Rough figures, taken from calculations and perturbed at random

Q: What does approximate HSE give for sulfur substituting for oxygen (S_O) in monoclinic hafnium(IV) oxide (P2₁/c) (remark: the host may rearrange around S_O(+6); S_O(+6) may not be converged)?
A: The (6+/4+) level relative to the valence band maximum is 1.26 eV.

Task: estimate the approximate HSE result for a pair made of arsenic substituting for nitrogen and a lithium interstitial (As_N–Liᵢ) in wurtzite gallium mononitride (P6₃mc).
Answer: (2+/+) level relative to the valence band maximum -0.61 eV